ML estimates for possibly hypothetical materials (not first-principles results)

Calculations on amorphous Sb9As21Se70 with ML-r2SCAN+D3 (remark: a learned potential made the glass) yield an estimated gap without tail states of 1.46 eV.